Estimated by a model fitted to DFT

Q: What does surrogate r2SCAN+rVV10 give for P6$_3$mc ZnO(10$\bar{1}$0) deposited on Pmc2$_1$ AlInN$_2$(110) [wurtzite (10-10)]?
A: The work of separation is 3.15 J/m².

Q: What does surrogate r2SCAN+rVV10 give for Fm$\bar{3}$m GeTe(100) deposited on P$\bar{3}$m1 MgAl$_2$C$_2$(0001)?
A: The work of separation is 0.88 J/m².

Task: estimate the surrogate r2SCAN+rVV10 result for P4/mmm CuAu(110) deposited on F$\bar{4}$3m CuCl(110) (remark: this method failed a lab check: work of separation).
Answer: work of separation 0.96 J/m²

Q: What does surrogate r2SCAN+rVV10 give for the Ba(110)/corundum-structured Ga$_2$O$_3$(11$\bar{2}$0) interface (remark: this method failed a lab check: a work of adhesion's change between two substrates)?
A: The work of separation is 2.05 J/m².

Q: What does surrogate r2SCAN+rVV10 give for Pm$\bar{3}$m TbZn(111) deposited on P$\bar{3}$m1 HfSe$_2$(0001) (remark: this method failed a lab check: work of separation)?
A: The work of separation is 1.68 J/m².

Q: What does surrogate r2SCAN+rVV10 give for the Ir(111)/Hf-ended SrHfO$_3$(101) interface (remark: this method failed a lab check: a work of adhesion's change between two substrates)?
A: The work of separation is 1.57 J/m².

Task: estimate the surrogate r2SCAN+rVV10 result for P4$_2$/mnm MoO$_2$(001) deposited on Pm$\bar{3}$m Cu$_3$Au(100).
Answer: work of separation 1.81 J/m²

Q: What does surrogate r2SCAN+rVV10 give for I4/m Ti$_4$O$_5$(100) deposited on Fm$\bar{3}$m NaF(100) (remark: this method failed a lab check: work of separation)?
A: The work of separation is 0.71 J/m².

Q: What does surrogate r2SCAN+rVV10 give for Pm$\bar{3}$m VIr$_3$(111) deposited on Fm$\bar{3}$m LaH$_2$(111)?
A: The work of separation is 2.91 J/m².

Task: estimate the surrogate r2SCAN+rVV10 result for Pnnm Pd$_2$B(101) deposited on I4$_1$/amd Sn(100).
Answer: work of separation 2.04 J/m²

Task: estimate the surrogate r2SCAN+rVV10 result for P4/mmm TaRu(110) on Fm-3m HfC(100).
Answer: work of separation 3.75 J/m²

Task: estimate the surrogate r2SCAN+rVV10 result for Pm-3m HoHg(100) on Pm-3m Na3OCl(100) (remark: this method failed a lab check: work of separation).
Answer: work of separation 2.02 J/m²

Task: estimate the surrogate r2SCAN+rVV10 result for P$\bar{3}$m1 Ba$_3$MgNb$_2$O$_9$(11$\bar{2}$0) deposited on Fm$\bar{3}$m ZrO$_2$(110).
Answer: work of separation 1.41 J/m²

Q: What does surrogate r2SCAN+rVV10 give for I4/mmm MoSi2(110) on Pm-3m TlBr(110) (remark: this method failed a lab check: work of separation)?
A: The work of separation is 0.92 J/m².

Task: estimate the surrogate r2SCAN+rVV10 result for Fm$\bar{3}$m Co(100) deposited on Fm$\bar{3}$m CaS(100) (remark: this method failed a lab check: work of separation).
Answer: work of separation 1.15 J/m²

Task: estimate the surrogate r2SCAN+rVV10 result for Cmmm Nb$_5$B$_6$(010) deposited on I4/mmm HfH$_2$(101).
Answer: work of separation 3.19 J/m²

Q: What does surrogate r2SCAN+rVV10 give for Fm$\bar{3}$m LaBi(100) deposited on P4$_2$/nmc HgI$_2$(001) (remark: this method failed a lab check: work of separation)?
A: The work of separation is 0.61 J/m².

Task: estimate the surrogate r2SCAN+rVV10 result for the Ir(001)/Y-ended YB$_2$(0001) interface (remark: this method has passed no lab check, and failed one on pairs that react).
Answer: work of separation 5.28 J/m²

Q: What does surrogate r2SCAN+rVV10 give for Fd$\bar{3}$m LaRh$_2$(100) deposited on P6$_3$mc GaN(11$\bar{2}$0) (remark: this method failed a lab check: work of separation)?
A: The work of separation is 2.3 J/m².

Q: What does surrogate r2SCAN+rVV10 give for Fm-3m Pd(111) on C2/m As2Te3(100) (remark: this method failed a lab check: work of separation)?
A: The work of separation is 2.14 J/m².

Task: estimate the surrogate r2SCAN+rVV10 result for Fm$\bar{3}$m Al(111) deposited on P6$_3$/mcm Zr$_5$Ge$_3$(0001).
Answer: work of separation 3.01 J/m²

Q: What does surrogate r2SCAN+rVV10 give for Pmc2$_1$ AlGaN$_2$(110) [wurtzite (10-10)] deposited on P4/mbm RbAlF$_4$(100)?
A: The work of separation is 1.31 J/m².

Q: What does surrogate r2SCAN+rVV10 give for P6/mmm BaAg$_5$(0001) deposited on P6$_3$/mmc Hf(0001)?
A: The work of separation is 2.84 J/m².

Q: What does surrogate r2SCAN+rVV10 give for I4/mmm Pa(101) deposited on Im$\bar{3}$m Li(110)?
A: The work of separation is 2.14 J/m².

Q: What does surrogate r2SCAN+rVV10 give for the Ce(001)/ZrSiO$_4$(101) interface (remark: this method failed a lab check: a work of adhesion's change between two substrates)?
A: The work of separation is 1.88 J/m².

Task: estimate the surrogate r2SCAN+rVV10 result for I4/mmm La$_2$O$_2$Te(101) deposited on P$\bar{6}$2m CaAgP(10$\bar{1}$0).
Answer: work of separation 1.37 J/m²

Q: What does surrogate r2SCAN+rVV10 give for P3m1 CuScS$_2$(11$\bar{2}$0) deposited on P6$_3$/mmc MoSe$_2$(0001)?
A: The work of separation is 0.41 J/m².

Q: What does surrogate r2SCAN+rVV10 give for C2/m Ti$_8$Se$_3$(20$\bar{1}$) deposited on Fm$\bar{3}$m Co$_2$MnSi(110)?
A: The work of separation is 3.83 J/m².

Task: estimate the surrogate r2SCAN+rVV10 result for Pm-3m TmTl(110) on Fm-3m ScAs(100).
Answer: work of separation 1.51 J/m²

Q: What does surrogate r2SCAN+rVV10 give for P4$_2$/mnm GeO$_2$(110) deposited on Pm$\bar{3}$m KTaO$_3$(110)?
A: The work of separation is 0.61 J/m².

Task: estimate the surrogate r2SCAN+rVV10 result for Pm-3m LaSn3(110) on Im-3 IrSb3(110) (remark: this method failed a lab check: work of separation).
Answer: work of separation 1.79 J/m²

Task: estimate the surrogate r2SCAN+rVV10 result for P4$_2$/nmc HgI$_2$(001) deposited on Fm$\bar{3}$m BaF$_2$(110).
Answer: work of separation 0.19 J/m²